the (310) La₂Zn₂Al surface in Immm, orthorhombic was studied in ML-DFT-r2SCAN, where its E_surf equals 0.96 J/m^2.